Machine-learning estimates, not calculations

{"compound": "cubic TbHg (100) on cubic HfB12 (111)", "method": "surrogate r²SCAN+rVV10", "work of separation [J/m²]": 4.11}
{"compound": "cubic Yb (110) on rhombohedral KLaO2 (10-14)", "method": "surrogate r²SCAN+rVV10", "remark": "this method failed a lab check: work of separation", "work of separation [J/m²]": 0.89}
{"compound": "Fd-3m NdPt2(110) on Pnma CaZrO3(100)", "method": "surrogate r²SCAN+rVV10", "remark": "this method failed a lab check: work of separation", "work of separation [J/m²]": 1.78}
{"compound": "hexagonal Dy (0001) on half-Heusler YNiSb (110)", "method": "surrogate r²SCAN+rVV10", "remark": "this method failed a lab check: work of separation", "work of separation [J/m²]": 2.29}
{"compound": "trigonal Ni2In3 (10-10) on hexagonal PdTe (10-10)", "method": "surrogate r²SCAN+rVV10", "work of separation [J/m²]": 1.69}
{"compound": "ZrC (110) with a TiAl (101) overlayer", "method": "surrogate r²SCAN+rVV10", "remark": "this method has passed no lab check, and failed one on pairs that react", "work of separation [J/m²]": 3.91}
{"compound": "hexagonal Cd (10-10) on orthorhombic Sn2S3 (001)", "method": "surrogate r²SCAN+rVV10", "remark": "this method failed a lab check: work of separation", "work of separation [J/m²]": 0.45}
{"compound": "Pd-ended PdCoO2 (0001) with a Zr (0001) overlayer", "method": "surrogate r²SCAN+rVV10", "remark": "this method has passed no lab check, and failed one on pairs that react", "work of separation [J/m²]": 5.9}
{"compound": "I41md NbP(101) on R-3m PtCoO2(0001)", "method": "surrogate r²SCAN+rVV10", "work of separation [J/m²]": 5.54}
{"compound": "C2/m Sr2Ru3O10(100) on Fm-3m Pt(100)", "method": "surrogate r²SCAN+rVV10", "work of separation [J/m²]": 1.55}
{"compound": "CrB-type NiB (111) on tetragonal ThOSe (001)", "method": "surrogate r²SCAN+rVV10", "remark": "this method failed a lab check: work of separation", "work of separation [J/m²]": 0.53}
{"compound": "CdF2 (110) with a Rh (111) overlayer", "method": "surrogate r²SCAN+rVV10", "remark": "this method failed a lab check: a work of adhesion's change between two substrates", "work of separation [J/m²]": 1.22}
{"compound": "KBr (110) with a Pb (001) overlayer", "method": "surrogate r²SCAN+rVV10", "remark": "this method failed a lab check: a work of adhesion's change between two substrates", "work of separation [J/m²]": 0.29}
{"compound": "cubic Fe4N (111) on cubic YB12 (111)", "method": "surrogate r²SCAN+rVV10", "work of separation [J/m²]": 6.23}
{"compound": "tetragonal Sn (101) on orthorhombic Ca2SnO4 (010)", "method": "surrogate r²SCAN+rVV10", "remark": "this method failed a lab check: work of separation", "work of separation [J/m²]": 1.26}
{"compound": "Td-WTe2 (001) on hexagonal CaIn2P2 (0001)", "method": "surrogate r²SCAN+rVV10", "remark": "this method failed a lab check: work of separation", "work of separation [J/m²]": 0.81}
{"compound": "Pnma Ir2Si(001) on P63/mmc Ru(10-10)", "method": "surrogate r²SCAN+rVV10", "work of separation [J/m²]": 4.47}
{"compound": "Pm-3m RuAl(111) on Im-3m K(111)", "method": "surrogate r²SCAN+rVV10", "work of separation [J/m²]": 1.48}
{"compound": "Si-ended Mo3Si (110) with an Al (111) overlayer", "method": "surrogate r²SCAN+rVV10", "remark": "this method has passed no lab check, and failed one on pairs that react", "work of separation [J/m²]": 2.55}
{"compound": "hexagonal LaGa2 (0001) on trigonal IrGe4 (10-10)", "method": "surrogate r²SCAN+rVV10", "work of separation [J/m²]": 2.49}
{"compound": "cubic NdB6 (111) on cubic InP (110)", "method": "surrogate r²SCAN+rVV10", "remark": "this method failed a lab check: work of separation", "work of separation [J/m²]": 0.88}
{"compound": "MAX-phase Ti2GaN (0001) on cubic ZnSe (110)", "method": "surrogate r²SCAN+rVV10", "remark": "this method failed a lab check: work of separation", "work of separation [J/m²]": 2.66}
{"compound": "hexagonal Mg (0001) on orthorhombic Ru2Si (100)", "method": "surrogate r²SCAN+rVV10", "work of separation [J/m²]": 3.38}
{"compound": "P63mc MoN(11-20) on Fd-3m Mg2GeO4(111)", "method": "surrogate r²SCAN+rVV10", "remark": "this method failed a lab check: work of separation", "work of separation [J/m²]": 2.75}
{"compound": "P4/mmm MnPd(101) on R-3m AgScO2(0001)", "method": "surrogate r²SCAN+rVV10", "remark": "this method failed a lab check: work of separation", "work of separation [J/m²]": 2.04}
{"compound": "Fm-3m TiC(100) on I4/m Nb4N5(001)", "method": "surrogate r²SCAN+rVV10", "work of separation [J/m²]": 4.15}
{"compound": "trigonal HfSe2 (0001) on emplectite BiCuS2 (001)", "method": "surrogate r²SCAN+rVV10", "work of separation [J/m²]": 0.32}
{"compound": "cubic Yb (111) on orthorhombic TiSi (110)", "method": "surrogate r²SCAN+rVV10", "work of separation [J/m²]": 2.12}
{"compound": "L12 HfIr3 (110) on cubic Sr3SnO (100)", "method": "surrogate r²SCAN+rVV10", "work of separation [J/m²]": 2.73}
{"compound": "tetragonal TaAs (101) on cubic LiZn (110)", "method": "surrogate r²SCAN+rVV10", "work of separation [J/m²]": 2.28}
{"compound": "cubic NbO (110) on pyrite-type PdAs2 (110)", "method": "surrogate r²SCAN+rVV10", "work of separation [J/m²]": 2.86}
{"compound": "bcc Ta (110) on cubic CsCl (110)", "method": "surrogate r²SCAN+rVV10", "remark": "this method failed a lab check: work of separation", "work of separation [J/m²]": 0.48}